Machine-learning estimates, not calculations

ML-r2SCAN+rVV10 predicts that Pnma PtSi(100) on Pnma GdGaO3(110) (remark: this method failed a lab check: work of separation) has a work of separation of 1.55 J/m². ML-r2SCAN+rVV10 gives AgCuS(100) with a WSi2(101) overlayer (remark: this method failed a lab check: work of separation) a work of separation of 1.83 J/m². ML-r2SCAN+rVV10 gives P213 ZrOS(110) on Pm-3m SrTiO3(110) a work of separation of 1.48 J/m². ML-r2SCAN+rVV10 predicts that BaPd(111) with a NiSi(111) overlayer has a work of separation of 2.51 J/m². ML-r2SCAN+rVV10 gives BaMg2P2(0001) with a LuIr2(100) overlayer (remark: this method failed a lab check: work of separation) a work of separation of 2.27 J/m². ML-r2SCAN+rVV10 predicts that Fm-3m Al(100) on R-3 CaSnF6(11-20) (remark: this method failed a lab check: work of separation) has a work of separation of 1.61 J/m². ML-r2SCAN+rVV10 predicts that P-31m SrSb2O6(10-12) on F-43m BN(110) has a work of separation of 1.37 J/m². ML-r2SCAN+rVV10 gives V3B2(100) with an YZn(110) overlayer a work of separation of 3.37 J/m². ML-r2SCAN+rVV10 predicts that Nb3Sn(100) with a Nb3Te4(10-10) overlayer has a work of separation of 2.06 J/m². ML-r2SCAN+rVV10 predicts that ScAlN2(110) [wurtzite (10-10)] with a Ca2SnO4(101) overlayer has a work of separation of 1.51 J/m². ML-r2SCAN+rVV10 gives F-43m YPtSb(110) on Pm-3m LaAlO3(110) a work of separation of 1.49 J/m². ML-r2SCAN+rVV10 gives P-62m TaN(10-11) on P4/nmm WO3(001) (remark: this method failed a lab check: work of separation) a work of separation of 1.72 J/m². ML-r2SCAN+rVV10 predicts that La(001) on Sr2TiO4(001) (K2NiF4 structure) (remark: this method failed a lab check: a work of adhesion's change between two substrates) has a work of separation of 1.17 J/m². ML-r2SCAN+rVV10 predicts that TaRuSb(110) with an YZn(110) overlayer (remark: this method failed a lab check: work of separation) has a work of separation of 2.95 J/m². ML-r2SCAN+rVV10 gives MoO3(100) with a Ni(100) overlayer (remark: this method failed a lab check: work of separation) a work of separation of 1.56 J/m². ML-r2SCAN+rVV10 predicts that P6/mmm MgB2(10-11) on F-43m AlAs(110) (remark: this method failed a lab check: work of separation) has a work of separation of 1.32 J/m².